crystal	method	remark	valence offset (film less substrate) [eV]
R-3m CaGa2As2(11-20) on P42/nmc HfO2(100)	ML-r2SCAN+rVV10 with HSE06 band edges	-	5.0
PrScO3 (100) [Pnma]/ScF3 (100) [Pm-3m] heterostructure	ML-r2SCAN+rVV10 with HSE06 band edges	4f levels left out	3.3
TaVO5 (101) [Pnma]/ScNiSb (110) [F-43m] heterostructure	ML-r2SCAN+rVV10 with HSE06 band edges	-	-3.7
AgGaSe2 (110) [I-42d]/Sr3SiO (100) [Pnma] heterostructure	ML-r2SCAN+rVV10 with HSE06 band edges	-	-1.2
F-43m ZnS(100) on P21/m ZrSe3(001)	ML-r2SCAN+rVV10 with HSE06 band edges	-	0.2
Nb2O5 (100) [C2/c]/InPO4 (011) [Cmcm] heterostructure	ML-r2SCAN+rVV10 with HSE06 band edges	-	0.0
AlInP2 (100) [P-4m2] [zincblende (110)]/CdSe (100) [F-43m] heterostructure	ML-r2SCAN+rVV10 with HSE06 band edges	-	0.2
R-3 ZnPtF6(01-12) on P-3m1 ZrS2(0001)	ML-r2SCAN+rVV10 with HSE06 band edges	-	-3.1
R-3m Sb2Te3(0001) on Fd-3m Si(100)	ML-r2SCAN+rVV10 with HSE06 band edges	-	0.4
NaYS2 (0001) [R-3m]/MgMoO4 (010) [C2/m] heterostructure	ML-r2SCAN+rVV10 with HSE06 band edges	-	3.4
SnSe (100) [Pnma]/SrTe (100) [Fm-3m] heterostructure	ML-r2SCAN+rVV10 with HSE06 band edges	-	0.3
Si3Ge (112) [P-4m2] [diamond structure (110)]/BeS (110) [F-43m] heterostructure	ML-r2SCAN+rVV10 with HSE06 band edges	-	2.4
InN (11-20) [P63mc]/SrTe (100) [Fm-3m] heterostructure	ML-r2SCAN+rVV10 with HSE06 band edges	-	-0.5
RbF (100) [Fm-3m]/LaInO3 (110) [Pnma] heterostructure	ML-r2SCAN+rVV10 with HSE06 band edges	-	-2.5
LiBr (110) [Fm-3m]/Mg3Nb6O11 (10-10) [P-3m1] heterostructure	ML-r2SCAN+rVV10 with HSE06 band edges	-	-3.2
Fm-3m SrTe(100) on Pcca BiGaO3(001)	ML-r2SCAN+rVV10 with HSE06 band edges	-	1.9